# Predictions of a model fitted to DFT for possibly hypothetical materials (not calculations)

We ran ML-r²SCAN+U on Ba₂Pu₂MnBi₂O₁₄ (P3̄1c, No. 163) and found that its κph,min is 0.701 W m-1 K-1. When CaPd₃Ag₂ (C2/m, No. 12) is calculated with ML-r2SCAN meta-GGA, the DOS at the Fermi level is 0.303 per eV per atom. When Nd₈Ru₇SbO₂₄ (P1̄, No. 2) is calculated with ML-r²SCAN+U (remark: 4f moments left out), the energy gain of the FM state over the most stable alternative spin configuration is -2 meV per magnetic atom. When TiAu9 (C2/m) is calculated with ML-r2SCAN meta-GGA, the ħω_p (intraband, unscreened) is 3.91 eV. We ran ML-r2SCAN meta-GGA on NbPdSn (P2₁/c, No. 14) and found that its ε2^inter(5 eV) is 10.6. When lithium antimonide (P6₃/mmc, No. 194) (T = 300 K) is calculated with ML-r2SCAN meta-GGA, the upper cut-off frequency enclosing 90% of the integrated spectral thermal conductivity κ(ω) is 101 cm-1. We ran ML-r²SCAN+U on SnFeO₂F (P4/nmm, No. 129) and found that its energy gain of the FM state over the most stable alternative spin configuration is -109 meV per magnetic atom. We ran ML-r2SCAN meta-GGA on CaTi2O5 (Pmmn) (at 300 K) and found that its lattice thermal conductivity at a grain size of 100 nm is 4.7 W m-1 K-1. We ran ML-r2SCAN meta-GGA on Sc₃Al₂B₂ (Cmmm, No. 65) and found that its vm is 5.83 km s⁻¹. When tricalcium disilicate (P2₁/c, No. 14) is calculated with ML-r2SCAN meta-GGA, the electron–LO-phonon coupling constant αe is 2.77. When Nb₃S₂ (P4/m, No. 83) is calculated with ML-r2SCAN meta-GGA, the ħω_p (intraband, unscreened) is 3.10 eV. We ran ML-r²SCAN+rVV10 on the (110) facet of gallium(III) phosphide (Fm3̄m, No. 225) and found that its isotropic surface stress f (tensile positive) is 0.52 N/m. We ran ML-r2SCAN meta-GGA on Fe₂PdAl₂ (Pmmn, No. 59) and found that its ħω_p (intraband, unscreened) is 4.33 eV. We ran ML-r²SCAN+rVV10 on Pd(001) deposited on Nb₂O₅(100) and found that its interlayer distance at the interface is 1.88 Å. When Sr₂LaHoCo₂O₈ (C2/c, No. 15) is calculated with ML-r²SCAN+U (remark: 4f levels left out), the estimated minimum vertical gap between the valence and conduction bands is 1.46 eV. We ran ML-r2SCAN meta-GGA on ordered Ta₂.₅Nb₀.₅Rh (P4̄m2, No. 115) and found that its elastic constant C44 is 86.1 GPa.